Surrogate-model predictions

tetragonal O2 Sn1 (P4₂/mnm, tetragonal), Ge hopping between interstitial positions, rutile, charge state +4 / ML-estimated DFT (r2SCAN) / migration barrier 0.52 eV
orthorhombic F3 Y1 (Pnma, orthorhombic), B hopping between interstitial positions, orthorhombic, charge state +3 / ML-estimated DFT (r2SCAN) / migration barrier 1.09 eV
monoclinic ZrO₂ (P2₁/c, monoclinic), Nb–Re complex (NbZr–ReZr) / ML-hybrid DFT (HSE06) / binding energy (positive if they attract) (between neutral defects) 0.15 eV
cubic In2 O3 (Ia-3, cubic), Br hopping between interstitial positions, bixbyite, charge state +3 / surrogate DFT (r2SCAN) / migration barrier 1.46 eV
wurtzite AlN, Sc–Fe complex (Sc_Al–Feᵢ) / estimated hybrid DFT (HSE06) (remark: shallow levels aren't counted) / transition level above valence band (+3/+2) 0.23 eV
c-Si, Sc–Ni complex (Sc_Si–Niᵢ) / estimated hybrid DFT (HSE06) / binding energy (positive if they attract) (Sc_Si(0) + Ni_i(0) → Sc_Si–Ni_i(0)) 0.72 eV
monoclinic Hf1 O4 Zr1 (Pc, monoclinic), Ag–Li complex (AgZr–LiZr), ordered alloy / surrogate hybrid DFT (HSE06) / binding energy (positive if they attract) (Ag_Zr(-1) + Li_Zr(-1) → Ag_Zr–Li_Zr(-2)) 1.11 eV
monoclinic HfO₂ (P2₁/c, monoclinic), Fe–N complex (Fe_Hf–Nᵢ) / ML-predicted hybrid DFT (HSE06) (remark: shallow levels aren't counted) / transition level above valence band (0/-1) 2.74 eV
hafnon (HfSiO₄), Sc–Y complex (ScHf–YSi) / estimated hybrid DFT (HSE06) (remark: shallow levels aren't counted) / transition level above valence band (+1/0) 0.6 eV
cubic Ir (Fm-3m, cubic), Br–vacancy pair moving on the Ir sublattice, fcc / ML-predicted DFT (r2SCAN) / migration barrier 2.02 eV
beta-Si₃N₄, Re–Sr complex (ReSi–SrSi) / estimated hybrid DFT (HSE06) / binding energy (positive if they attract) (Re_Si(+1) + Sr_Si(-1) → Re_Si–Sr_Si(0)) 1.61 eV
4H-SiC (P6₃mc, hexagonal), Ru–F complex (Ru_Si–Fᵢ) / ML-hybrid DFT (HSE06) (remark: shallow levels aren't counted) / transition level above valence band (+1/0) 1.34 eV
wurtzite GaN (P63mc), In on Ga's site next to Sn on Ga's site / estimated hybrid DFT (HSE06) / binding energy (positive if they attract) (between neutral defects) -0.02 eV
wurtzite ZnO (P63mc), Sn on Zn's site next to interstitial N / ML-predicted hybrid DFT (HSE06) / binding energy (positive if they attract) (Sn_Zn(+2) + N_i(-1) → Sn_Zn–N_i(+1)) 1.52 eV
sinoite (Si₂N₂O), O–W complex (ON–WSi) / ML-predicted hybrid DFT (HSE06) (remark: shallow levels aren't counted) / transition level above valence band (+3/+2) 0.9 eV
WSe2 (P63/mmc), Be migration by the interstitial mechanism, bulk 2H, charge 0 / surrogate DFT (r2SCAN) / migration barrier 0.99 eV
cubic Ge (Fd-3m, cubic), Hf–vacancy pair moving on the Ge sublattice, diamond-cubic, charge state 0 / estimated DFT (r2SCAN) / migration barrier 1.72 eV
C (Fd-3m), Si on C's site next to interstitial Li / surrogate hybrid DFT (HSE06) / binding energy (positive if they attract) (between neutral defects) 0.49 eV
cubic Au (Fm-3m, cubic), Ca–vacancy pair moving on the Au sublattice, fcc / surrogate DFT (r2SCAN) / migration barrier 1.08 eV
monoclinic Ga₂O₃, Lu–Sn complex (LuGa–SnGa) / ML-estimated hybrid DFT (HSE06) / binding energy (positive if they attract) (between neutral defects) -0.04 eV
h-BN (P6₃/mmc, hexagonal), Se–Ta complex (SeN–TaB) / ML-predicted hybrid DFT (HSE06) (remark: shallow levels aren't counted) / transition level above valence band (+2/+1) 1.74 eV
C-type Y₂O₃, vacancy–Cl complex (V_O–Clᵢ) / ML-estimated hybrid DFT (HSE06) / binding energy (positive if they attract) (v_O(0) + Cl_i(-1) → v_O–Cl_i(-1)) 0.65 eV
alpha-quartz SiO2 (P3221), Al on Si's site next to Be on Si's site / ML-estimated hybrid DFT (HSE06) (remark: shallow levels aren't counted) / transition level above valence band (+1/0) 0.42 eV
anatase TiO2 (I41/amd), La on Ti's site next to Y on Ti's site / surrogate hybrid DFT (HSE06) / binding energy (positive if they attract) (La_Ti(0) + Y_Ti(0) → La_Ti–Y_Ti(0)) 0.3 eV
molybdenite (MoS₂) (P6₃/mmc, hexagonal), Ca–Ni complex (CaMo–NiMo) / ML-hybrid DFT (HSE06) / binding energy (positive if they attract) (Ca_Mo(-2) + Ni_Mo(-1) → Ca_Mo–Ni_Mo(-3)) -0.26 eV
cubic Ga1 Sb1 (F-43m, cubic), N hopping between interstitial positions, zinc-blende, charge state +1 / surrogate hybrid DFT (HSE06) / migration barrier 0.95 eV
InGaZnO4 (P2/m), Re migration by the interstitial mechanism, ordered crystalline, charge +4 / surrogate DFT (r2SCAN) / migration barrier 1.5 eV
cubic GaAs, Cd–Fe complex (Cd_Ga–Feᵢ) / surrogate hybrid DFT (HSE06) (remark: shallow levels aren't counted) / transition level above valence band (+1/0) 0 eV
theta-Al₂O₃, C–Cu complex (C_O–Cuᵢ) / ML-hybrid DFT (HSE06) / binding energy (positive if they attract) (C_O(+2) + Cu_i(+2) → C_O–Cu_i(+4)) -1 eV
cubic Ca1 F2 (Fm-3m, cubic), Ba–Se complex (BaCa–SeF) / estimated hybrid DFT (HSE06) / binding energy (positive if they attract) (Ba_Ca(0) + Se_F(+3) → Ba_Ca–Se_F(+3)) 0.69 eV
sphalerite ZnSe, O–Mn complex (O_Se–Mnᵢ) / ML-estimated hybrid DFT (HSE06) (remark: shallow levels aren't counted) / transition level above valence band (+2/+1) 0.64 eV
zincblende CdTe, Br–Nb complex (BrTe–NbCd) / ML-predicted hybrid DFT (HSE06) / binding energy (positive if they attract) (between neutral defects) 0.3 eV